# Properties predicted by machine learning

BaRu4Sn6 in I-42m, tetragonal by ML-r2SCAN -> compression modulus 112 GPa
Sr2AlSbO6 in I4/m, tetragonal, neutral Sb vacancy, Sb-rich by ML-r2SCAN -> formation enthalpy 11.28 eV
R-3m Ba2NF(10-14) on I-42d CuAlS2(110) by ML-r²SCAN+rVV10 (remark: this method failed a lab check) -> work of separation 1.12 J/m2
ZrSi/ZrO2 stack by ML-r2SCAN (remark: a learned potential made the glass; this method failed a lab check) -> effective work function of the metal on the dielectric 3.76 eV
Pt(001) deposited on Y2SiO5(−111) by ML-r²SCAN+rVV10 with HSE06 band edges -> Schottky barrier Φn 3.81 eV
mercury indium sulfide in R-3m, rhombohedral by ML-optB86b-vdW -> predicted energy band gap 0.18 eV
Rb3MgTiCl9 in P6322 by ML-r2SCAN -> electronic contribution to the dielectric constant from r2SCAN 2.89
Rb3CaSn2I9 in Pnma by ML-r²SCAN+rVV10 -> predicted energy band gap 2.38 eV
Bi2Si2O7 in C2/m, monoclinic, P substitutional on Si by ML-r²SCAN with HSE06 band edges (remark: further charges may be stable) -> charge-state transition level (1+/0) referenced to the VBM 2.88 eV
MoTc2C2 in P-6m2 by ML-r2SCAN -> predicted energy band gap 0.00 eV
Fe3SbS4 in Pmn21, orthorhombic, native Fe interstitial by ML-r²SCAN with HSE06 band edges (remark: further charges may be stable) -> charge-state transition level (0/1-) referenced to the VBM 1.30 eV
BaNiF6(10-10)/cubic GaN(100) heterointerface by ML-r²SCAN+rVV10 with HSE06 band edges -> valence band lineup (BaNiF6 measured from GaN) -2.73 eV
Ba6V2Si4Ge6Pd3 in Pm by ML-r2SCAN -> G 28.0 GPa
SrLa2NiTe5 in Pmmm, orthorhombic, neutral Te vacancy, Te-rich by ML-r²SCAN+rVV10 -> formation enthalpy 1.64 eV
orthorhombic calcium bismuth tantalate, Ca vacancy hopping, ion charge: 2, path: the easiest by ML-HSE06 on a learned potential's paths -> Em 3.46 eV
Ti4Ga2Ru5N in I4/mmm, tetragonal by ML-r2SCAN (remark: without LO-TO splitting) -> highest phonon wavenumber at q = 0 (without LO–TO splitting) 501 cm^-1
silicon disulfide in I-42d, tetragonal, P substitutional on S by ML-r²SCAN with HSE06 band edges (remark: further charges may be stable) -> charge-state transition level (1+/0) referenced to the VBM 0.81 eV
Ni(001) deposited on Bi2O3(−101) by ML-r²SCAN+rVV10 with HSE06 band edges -> Schottky barrier Φn 1.48 eV
ordered ZnSiSb0.5P1.5 in C2, monoclinic, Si vacancy by ML-HSE06 (remark: further charges may be stable) -> charge-state transition level (1+/0) referenced to the VBM 0.47 eV
a-SiO2/a-HfO2 heterostructure with a ternary oxide interlayer of 75 cation% Lu and 25 cation% Ti by ML-r2SCAN (remark: a learned potential made the glass; this method failed a lab check; the HfO2 is largely crystalline) -> Vth shift -0.150 V
Cu(111) deposited on α-cristobalite-type SiO2(001) by ML-r²SCAN+rVV10 with HSE06 band edges -> Schottky barrier Φn 3.45 eV
Ti(0001) deposited on N-ended Ta2N(−12−11) by ML-r²SCAN+rVV10 (remark: this method failed a lab check) -> work of separation 4.82 J/m2
HgSe/In0.5625Ga0.4375P on GaAs(110) by ML-HSE06 + SOC (remark: this method failed a lab check) -> valence band lineup (HgSe measured from In0.5625Ga0.4375P) 0.58 eV
TiCu2Al on CdZnTe2(110) by ML-r²SCAN with HSE06 band edges (remark: this method failed a lab check) -> Schottky barrier Φn 0.40 eV